Surrogate-model predictions for real and hypothetical materials (not calculations)

crystal, symmetry, system, theory, remark, result
thallium(0001) on a lanthanum scandate (001) substrate, -, -, ML-r²SCAN+rVV10, this method failed a lab check, work of separation 0.58 J/m²
Zr₂Cu on top of O-terminated diamond(001), -, -, ML-r²SCAN with HSE06 band edges, this method failed a lab check, electron barrier 3.23 eV
1L titanium trisulfide supported on platinum(100), -, -, ML-r²SCAN+rVV10 with HSE06 band edges, this method failed a lab check, electron barrier 0.18 eV
monoclinic VMgSrF₆, C2/c, "(021) surface, from the bulk band edges", ML-r²SCAN+U+rVV10, -, ionization energy 4.12 eV
orthorhombic Cu₃PSe₂S₂, Pmn2₁, (010) surface, ML-DFT-r2SCAN, -, ionization energy 4.97 eV
monoclinic MnSrTlCl₅, C2/c, -, ML-r²SCAN+rVV10, -, estimated band gap 4.33 eV
TcIr2Sn3, Amm2, -, ML-DFT-r2SCAN, -, estimated band gap 0.00 eV
tetragonal Ga₂HgPo₄, I4̄, -, ML-r²SCAN+rVV10, -, shear modulus 16.3 GPa
triclinic Be₄Cu₇Ge, P1, -, ML-DFT-r2SCAN, -, bulk modulus 149 GPa
rhombohedral ScCe₃La₄Te₈, R3̄m, -, ML-r²SCAN+rVV10, -, plasma frequency 3.44 eV
vanadium phosphide on top of α-Ga₂O₃(112̄0), -, -, ML-r²SCAN with HSE06 band edges, this method failed a lab check, electron barrier 0.54 eV
orthorhombic Au₉Pu₂LaRb₆S₁₂, Cmcm, -, ML-r²SCAN+rVV10, -, hole mass 2.80 m_e
BiTeF, P4/nmm, -, ML-DFT-r2SCAN, -, estimated band gap 0.88 eV
monoclinic AgSbS₂, C2/c, (312̄) surface, ML-DFT-r2SCAN, -, surface energy 0.26 J/m2
Ca3Mg2P4, C2/m, -, ML-DFT-r2SCAN, -, estimated band gap 0.07 eV
cubic BeMg, Pm3̄m, -, ML-DFT-r2SCAN, -, plasma frequency 7.94 eV
trigonal Ti₃GaN₄, P3m1, -, ML-OFR2, -, formation energy -1.52 eV/atom
KCoTiSe3, P21/m, -, ML-DFT-r2SCAN, -, bulk modulus 35.1 GPa
triclinic Cd₂Th₆As₃PI₄, P1̄, -, ML-r²SCAN+rVV10, -, formation energy -1.23 eV/atom
tetragonal AgInMg₂Se₃O, I4̄2m, -, ML-r²SCAN+rVV10, -, mean electron effective mass 0.188 m_e
triclinic TcZn₁₅Sn₁₆As₂₄Cr₈, P1, -, ML-DFT-r2SCAN, -, estimated band gap 0.00 eV
Fm-3m Co(100) on R-3m Al4C3(0001), -, -, ML-r²SCAN+rVV10, this method failed a lab check, work of separation 1.88 J/m²
Cs2Rb2RhO4, C2/m, -, ML-DFT-r2SCAN, -, formation energy -1.28 eV/atom
β-In0.25Ga1.75O3/β-Al1.5In0.5O3 on β-Al0.5In0.25Ga1.25O3(−201), -, -, an ML model of a dielectric-dependent hybrid + spin-orbit coupling, this method failed a lab check, hole barrier from the first layer into the second 0.21 eV
monoclinic NbTiAgO₅, P2/c, temperature: 300, ML-DFT-r2SCAN, -, mean lattice thermal conductivity with one isotope of each element at 300 K by the Boltzmann equation in r2SCAN 1.80 W/(m K)
hexagonal AlNiSm₃S₇, P6₃, "(112̄0) surface, from the bulk band edges", ML-DFT-r2SCAN, 4f levels left out, ionization energy 4.38 eV
hexagonal Np₄ZrSr₂Si₃O₂₀, P6̄, "(0001) surface, from the bulk band edges", ML-r²SCAN+U, -, ionization energy 5.15 eV
monoclinic InSc₄YSe₂S₆, C2/m, -, ML-DFT-r2SCAN, -, hole mass 0.74 m_e
triclinic C₁₄H₁₄Cu₂Cl₂N₄, P1̄, -, ML-r²SCAN+rVV10, without LO-TO splitting, highest zone-center phonon frequency 3284 cm-1
monoclinic BiCr₂Te, P2₁/m, -, ML-DFT-r2SCAN, -, formation energy -0.12 eV/atom
glassy Si₀.₅₉Mg₀.₄₁O₁.₃₆N₀.₁₅, -, -, ML-DFT-r2SCAN, a learned potential made the glass, static dielectric constant 6.94
1L WSSe (Se side down) supported on zinc(101̄0), -, -, ML-r²SCAN+rVV10 with HSE06 band edges, this method failed a lab check, electron barrier 1.03 eV